AgO8ScW2 (P2/c)
functional: ML-r²SCANh
static dielectric constant: 16

RbCaF3(100) [Pm-3m] on LaCuOSe(101) [P4/nmm], lattice match 2
functional: ML-r²SCAN+rVV10 with HSE06 band edges
valence offset (film less substrate): -5.3 eV

C30H22N8O2 (P-1)
functional: ML-r²SCAN+rVV10
electron effective mass: 6 m_e

CaSO4(100) [Cmcm] on La2O3(0001) [P-3m1]
functional: ML-r²SCAN+rVV10 with HSE06 band edges
valence offset (film less substrate): -1.8 eV